CaY₂Si₃O₁₀ (P1̄), point defect Y_Ca; ML-DD-RSH-CAM (remark: further charges may be stable); (0/-1) thermodynamic transition level above the valence band edge: 8.01 eV
Hf₂SnO₆ (Pca2₁), point defect Oᵢ; ML-r²SCAN with HSE06 band edges (remark: further charges may be stable); (0/-1) thermodynamic transition level above the valence band edge: 2.52 eV